Machine-learning estimates for real and hypothetical materials

ML-r²SCAN run on In1 Rh4 V5 (space group P4/mmm, No. 123) finished: estimated band gap = 0.00 eV
ML-r²SCAN run on Ga2 Mg4 Mo6 N9 Ta2 Ti4 (space group C2/m, No. 12) finished: estimated band gap = 0.00 eV
ML-HSE06 run on YS2 (space group C2/c), N on S's site (remark: further charges may be stable) finished: transition level above valence band (0/-1) = 1.19 eV
ML-HSE06+SOC run on In0.75Ga0.25As0.4375P0.5625/InxAl1−xP (x = 0.5) on GaP0.625Sb0.375(001) (remark: this method failed a lab check) finished: hole barrier from the first layer into the second = 0.64 eV